crystal, theory, remark, result
Fm-3m Ir(111) on Cmcm Ta3N5(001), ML-r²SCAN+rVV10 with HSE06 band edges, this method failed a lab check, n-SBH 0.66 eV
Mo(110) on MgSiN2(100) (β-NaFeO2 structure), ML-r²SCAN+rVV10, this method failed a lab check, W_sep 2.71 J/m2